| crystal | method | remark | work of interfacial separation [J/m²] |
|---|---|---|---|
| α-CdP2(100) deposited on c-BN(100), fit 2 | ML-r2SCAN+rVV10 | this method failed a lab check | 1.22 |
| cubic BaMoO3(110) deposited on monoclinic MgWO4(11-1) | ML-r2SCAN+rVV10 | this method failed a lab check | 1.38 |
| orthorhombic SrSn(010) deposited on delafossite PtCoO2(11-20) | ML-r2SCAN+rVV10 | this method failed a lab check | 2.05 |
| hexagonal Tc(0001) deposited on CaN(10-10) [P-62m] | ML-r2SCAN+rVV10 | this method failed a lab check | 2.68 |
| SiC(100) [F-43m] deposited on tetragonal SrMoO4(101), fit 3 | ML-r2SCAN+rVV10 | this method failed a lab check | 1.63 |
| R-3m Sr2NBr(0001) on F-43m GaN(110), fit 4 | ML-r2SCAN+rVV10 | this method failed a lab check | 0.35 |
| R-3m KLaO2(0001) on Fm-3m ZrN(100) | ML-r2SCAN+rVV10 | this method failed a lab check | 0.26 |
| F-43m ZnSe(111)B on Cc Cu2SiS3(010) | ML-r2SCAN+rVV10 | this method failed a lab check | 0.72 |